Task: estimate the ML-r2SCAN+rVV10 result for rhombohedral TbBiTe3 in #160.
Answer: average electron effective mass 0.6 m₀

Task: estimate the ML-DFT (r2SCAN) result for monoclinic RbZnGaRhF9 in #15.
Answer: average electron effective mass 5 m₀

Q: What does ML-DFT (r2SCAN) give for orthorhombic LaNb3S3O6 in #63?
A: The average electron effective mass is 0.8 m₀.

Q: What does ML-DFT (r2SCAN) give for orthorhombic Tl2SiO4S in #64?
A: The average electron effective mass is 0.6 m₀.

Q: What does ML-DFT (r2SCAN) give for MgS2 in R-3m?
A: The average electron effective mass is 0.5 m₀.

Task: estimate the ML-DFT (r2SCAN) result for rhombohedral Tl3SO3F3 in #160.
Answer: average electron effective mass 0.9 m₀

Q: What does ML-DFT (r2SCAN) give for PtGaTaO6 in P42nm?
A: The average electron effective mass is 0.7 m₀.

Q: What does ML-DFT (r2SCAN) give for monoclinic Bi2Mo3S12 in #14?
A: The average electron effective mass is 1.8 m₀.